Compound  Symmetry  System  Functional  Remark  Result
crystalline Mo<sub>3</sub>AlC<sub>4</sub> electrode on a-HfO<sub>2</sub>  -  -  ML-r2SCAN meta-GGA  a learned potential made the glass; this method failed a lab check  metal gate effective work function 4.03 eV
Y  P6<sub>3</sub>/mmc  isolated Sn solute atom  ML-r2SCAN meta-GGA  -  dissolution energy from the elemental solute -1.70 eV
RbAg(NO3)2  P21/c  -  ML-r2SCAN meta-GGA  without LO-TO splitting  ω<sub>max</sub>(Γ) 1455 cm-1
Na3LiAg8Br12  Pba2  -  ML-r2SCAN+rVV10  -  formation energy per atom -0.82 eV per atom
Th<sub>2</sub>Ta  I4/mcm  -  ML-r2SCAN meta-GGA  -  modulus of rigidity (G) 28.8 GPa
Na<sub>2</sub>Te(110) [Fm-3m] on ScAl<sub>3</sub>N<sub>4</sub>(010) [Cm] [wurtzite (11-20)]  -  -  ML-r2SCAN+rVV10 with HSE06 band edges  -  valence band lineup (Na<sub>2</sub>Te measured from ScAl<sub>3</sub>N<sub>4</sub>) 0.89 eV
InP<sub>0.125</sub>As<sub>0.875</sub>–GaSb<sub>0.5</sub>As<sub>0.5</sub> heterointerface grown on InP(001)  -  -  ML-HSE06+SOC  this method failed a lab check  valence band lineup (InAs<sub>0.875</sub>P<sub>0.125</sub> measured from GaAs<sub>0.5</sub>Sb<sub>0.5</sub>) -0.29 eV
TiNiSn  F-43m  -  ML-G0W0 with spin-orbit coupling  -  predicted energy gap 0.58 eV